Neural-network predictions for known or invented materials (not calculations)

| crystal | symmetry | functional | transverse sound speed [km/s] |
|---|---|---|---|
| Zn3Cu4Mn | Pmmm | ML-r2SCAN | 2.34 |
| Ni9Ge3Te2Se4 | P4mm | ML-r2SCAN | 2.02 |
| Ba12Sc12Si15BiB5 | P1 | ML-r2SCAN | 2.65 |
| Pt3Zn6Nb4Sc2Mg6Y3 | Cm | ML-r2SCAN | 2.53 |
| Ru2FeNbY4 | P63mc | ML-r2SCAN | 2.10 |
| Pt6RhNi5 | Immm | ML-r2SCAN | 2.50 |
| Pd3VAl4O8 | P1 | ML-r2SCAN+U | 3.81 |
| Zr12YCa3Na | R3m | ML-r2SCAN | 2.41 |